# Values estimated by a neural network for real and hypothetical materials (not simulated directly)

| crystal | symmetry | functional | result |
|---|---|---|---|
| triclinic Zn₂AgPdSeF₇ | No. 1 | ML-r²SCAN | stiffness coefficient c33 55 GPa |
| tetragonal Sb₅CS₄ | No. 87 | ML-r²SCAN | ε2 at 0.75 eV excluding the intraband (Drude) term 17.6 |
| orthorhombic Lu₂FeSi₄ | No. 38 | ML-r²SCAN | stiffness coefficient c66 74.4 GPa |
| tetragonal La₂CuGa₇ | No. 99 | ML-r²SCAN | ε2 at 1 eV excluding the intraband (Drude) term 47.7 |
| orthorhombic Zn₃In₄GaPd₈ | No. 71 | ML-r²SCAN | dip reflectance 36.9 % |
| cubic TiRhAs | No. 216 | ML-r²SCAN | electron Fröhlich parameter αe 0.318 |
| tetragonal Ba₂PdIn₇ | No. 115 | ML-r²SCAN | R(550 nm) 59.4 % |
| hexagonal Ti₆MoSc | No. 187 | ML-r²SCAN | interconnect figure of merit ρλ 17.6 ×10⁻¹⁶ Ω m² |